# Estimates from a network trained on simulations (not first-principles results)

Formula; Symmetry; Method; Static dielectric constant
AgIn(HPO4)2; P2_1/c; ML-DFT (r2SCAN); 7.6
Mg2V3ZnAg3O12; P-1; ML-DFT (r2SCAN); 12.0
Mn3Ti2O7; Pnma; ML-DFT (r2SCAN); 30.9
MgBe(SeO4)2; P-4; ML-hybrid DFT (HSE06); 4.55
AgCd2AlO4; I-42m; ML-DFT (r2SCAN); 11.7
potassium oxide; Fm-3m; ML-r²SCAN and r²SCAN+rVV10; 7.5
TiSn2MoO6; P-1; ML-r²SCAN and HSE06; 39.5
LaCa4P8; C2/m; ML-DFT (r2SCAN); 16.4